Learned estimates of DFT results for known or invented materials.

ML-r²SCAN+rVV10 with HSE06 band edges predicts that the SnSe monolayer/Mg (0001) interface (remark: this method failed a lab check) has an electron barrier of 0.47 eV.

ML-r²SCAN+rVV10 with HSE06 band edges predicts that the α-In₂Se₃ monolayer (tetrahedral In down)/NiSi₂ (111) interface (remark: this method failed a lab check) has an electron barrier of 0.51 eV.

ML-r²SCAN+rVV10 with HSE06 band edges gives monolayer ZrSe2 on TiSe2 (remark: this method failed a lab check) an electron barrier of 0.54 eV.

ML-r²SCAN+rVV10 with HSE06 band edges gives the ZrSe₂ monolayer/1T-TaSe₂ interface (remark: this method failed a lab check) an electron barrier of 0.26 eV.

ML-r²SCAN+rVV10 with HSE06 band edges predicts that monolayer PdSe2 on Cu(110) (remark: this method failed a lab check) has an electron barrier of 0.87 eV.

ML-r²SCAN+rVV10 with HSE06 band edges gives the BiOI monolayer/Sc (101̄0) interface (remark: this method failed a lab check) an electron barrier of -0.72 eV.

ML-r²SCAN+rVV10 with HSE06 band edges predicts that the SnSe monolayer/Co (0001) interface (remark: this method failed a lab check) has an electron barrier of 0.72 eV.

ML-r²SCAN+rVV10 with HSE06 band edges predicts that the Bi₂Se₃ monolayer/Cd (0001) interface (remark: this method failed a lab check) has an electron barrier of -0.87 eV.

ML-r²SCAN+rVV10 with HSE06 band edges predicts that the SnSe monolayer/Ni (100) interface (remark: this method failed a lab check) has an electron barrier of 0.52 eV.

ML-r²SCAN+rVV10 with HSE06 band edges predicts that monolayer SnSe2 on Td-WTe2 (remark: this method failed a lab check) has an electron barrier of 0.21 eV.

ML-r²SCAN+rVV10 with HSE06 band edges gives the SnS₂ monolayer/Zn (101̄0) interface (remark: this method failed a lab check) an electron barrier of 0.18 eV.

ML-r²SCAN+rVV10 with HSE06 band edges gives the ZrSe₂ monolayer/Cu₃Au (111) interface (remark: this method failed a lab check) an electron barrier of 0.23 eV.

ML-r²SCAN+rVV10 with HSE06 band edges predicts that the MoSe₂ monolayer/NiSi₂ (110) interface (remark: this method failed a lab check) has an electron barrier of 0.99 eV.

ML-r²SCAN+rVV10 with HSE06 band edges predicts that the phosphorene monolayer/Ru (101̄1) interface (remark: this method failed a lab check) has an electron barrier of 0.55 eV.

ML-r²SCAN+rVV10 with HSE06 band edges gives monolayer WSSe (Se side down) on Co(10-10) (remark: this method failed a lab check) an electron barrier of 0.85 eV.

ML-r²SCAN+rVV10 with HSE06 band edges gives the InSe monolayer/NbN (100) interface (remark: this method failed a lab check) an electron barrier of 0.27 eV.

ML-r²SCAN+rVV10 with HSE06 band edges gives monolayer antimonene on TaN(100) (remark: this method failed a lab check) an electron barrier of 0.77 eV.

ML-r²SCAN+rVV10 with HSE06 band edges gives the ZrSe₃ monolayer/Mg (101̄0) interface (remark: this method failed a lab check) an electron barrier of 0.17 eV.

ML-r²SCAN+rVV10 with HSE06 band edges gives the WSi₂N₄ monolayer/Co (101̄0) interface (remark: this method failed a lab check) an electron barrier of 0.54 eV.

ML-r²SCAN+rVV10 with HSE06 band edges gives the MoSe₂ monolayer/NbSe₂ interface (remark: this method failed a lab check) an electron barrier of 1.63 eV.

ML-r²SCAN+rVV10 with HSE06 band edges predicts that the PtS₂ monolayer/Bi (011̄2) interface (remark: this method failed a lab check) has an electron barrier of 0.65 eV.

ML-r²SCAN+rVV10 with HSE06 band edges predicts that monolayer WSSe (Se side down) on Mg(10-10) (remark: this method failed a lab check) has an electron barrier of 0.60 eV.

ML-r²SCAN+rVV10 with HSE06 band edges predicts that the WS₂ monolayer/graphite interface (remark: this method failed a lab check) has an electron barrier of 0.71 eV.

ML-r²SCAN+rVV10 with HSE06 band edges gives the PdSe₂ monolayer/PdBi₂ interface (remark: this method failed a lab check) an electron barrier of 0.62 eV.

ML-r²SCAN+rVV10 with HSE06 band edges predicts that the α-In₂Se₃ monolayer (tetrahedral In down)/Ta₂Se interface (remark: this method failed a lab check) has an electron barrier of 0.13 eV.

ML-r²SCAN+rVV10 with HSE06 band edges predicts that monolayer InSe on Ti(11-20) (remark: this method failed a lab check) has an electron barrier of 0.97 eV.

ML-r²SCAN+rVV10 with HSE06 band edges predicts that the PtSe₂ monolayer/RhTe₂ interface (remark: this method failed a lab check) has an electron barrier of 0.83 eV.

ML-r²SCAN+rVV10 with HSE06 band edges gives monolayer WSSe (S side down) on Cu(100) (remark: this method failed a lab check) an electron barrier of 0.50 eV.

ML-r²SCAN+rVV10 with HSE06 band edges gives monolayer ZrSe3 on NiTe2 (remark: this method failed a lab check) an electron barrier of 0.41 eV.

ML-r²SCAN+rVV10 with HSE06 band edges gives the BiOCl monolayer/In (001) interface (remark: this method failed a lab check) an electron barrier of -0.29 eV.

ML-r²SCAN+rVV10 with HSE06 band edges predicts that monolayer PbI2 on ZrSiS (remark: this method failed a lab check) has an electron barrier of 0.59 eV.